Surrogate-model predictions

ML-predicted r²SCAN+rVV10 predicts that Pm-3m BaZrO3(110) on Pm-3m BaSnO3(100) has a work per unit area to separate the interface into two free surfaces of 1.6 J m⁻².
ML-predicted r²SCAN+rVV10 predicts that trigonal BaZnO2 (10-12) with a tetragonal FePd (001) overlayer (remark: this method failed a lab check: work of separation) has a work per unit area to separate the interface into two free surfaces of 2 J m⁻².